Task: estimate the ML-r2SCAN+rVV10 result for Cs₃Sr₂Cl₇ in #139.
Answer: hole effective mass 6.1 m_e